{"formula": "CaNb₄O₁₁", "sg": "C2/m", "xc": "ML-r2SCAN", "formation energy [eV/atom]": -3.00}
{"formula": "orthorhombic RuAs₂ (001) covered by cubic Pb (111)", "xc": "ML-r²SCAN+rVV10 with HSE06 band edges", "remark": "this method failed a lab check", "electron barrier [eV]": 0.64}
{"formula": "CuPt₂Ti", "sg": "I4/mmm", "xc": "ML-r2SCAN", "resistivity at 300 K [μΩ cm]": 10.9}
{"formula": "a-Ti₀.₇₇Sc₀.₁₈Zr₀.₀₅O₁.₉₁", "xc": "ML-r²SCAN+rVV10", "remark": "a learned potential made the glass", "formation energy [eV/atom]": -3.41}